## Au(110)/1L-SnSe
ML-r2SCAN+rVV10 with HSE06 band edges results
remark: this method failed a lab check
electron barrier: 0.79 eV

## tetragonal Sc₈GeAsSe₈ (space group I4/m)
ML-r2SCAN meta-GGA results
plasma energy in r2SCAN: 3.63 eV

## Hf₀.₅₇Ti₀.₃₈Ge₀.₀₅O₂ glass
ML-r2SCAN+rVV10 results
remark: a learned potential made the glass
density: 7.23 g/cm³

## rhombohedral ThUC₂ (space group R-3m), (11-20)-oriented surface
ML-r2SCAN meta-GGA results
work function: 2.40 eV

## rhombohedral Mg₅Ga₂Cu (space group R-3m)
ML-r2SCAN meta-GGA results
energy of formation: -0.06 eV/atom

## silicon yttrium oxynitride glass (Y/(Si+Y) = 0.4, N/(N+O) = 0.12)
ML-r2SCAN+rVV10 results
remark: a learned potential made the glass
formation energy: -3.10 eV/atom

## orthorhombic BaGd₂Se₄ (space group Imm2)
ML-r2SCAN+rVV10 results
shear modulus: 27.1 GPa

## cubic tantalum metal (space group Im-3m), Ir as a dilute alloying solute
ML-r2SCAN meta-GGA results
heat of solution from its element: -1.91 eV

## Nb₀.₃₉B₀.₃₁Al₀.₁₇Si₀.₁₃O₁.₉₅₅ glass
ML-r2SCAN+rVV10 results
remark: a learned potential made the glass
formation energy: -2.79 eV/atom

## tetragonal calcium molybdenum oxide (space group I4₁/a), interstitial Ca (Caᵢ) diffusion, ion charge: 2, path: the easiest
ML-r2SCAN on a learned potential's paths results
migration barrier: 0.49 eV

## amorphous Y39In17Se44
ML-r2SCAN with HSE06's shift results
remark: a learned potential made the glass; this method failed a lab check
predicted Tauc gap: 1.92 eV

## triclinic NbNi₆Se₃O₁₈ (space group P-1)
ML-r2SCAN+U+rVV10 and HSE06 results
electronic permittivity: 4.43